ML estimates for materials that may not exist (not simulated directly).

compound  symmetry  case  functional  result
RuZrLa2Mg  #160  -  ML-DFT (r2SCAN)  hyperbolic window width 0.00 eV
NaK2P  #194  absolute temperature 300 K  ML-r²SCAN+rVV10  percent of heat-carrying phonon scattering due to four-phonon processes 12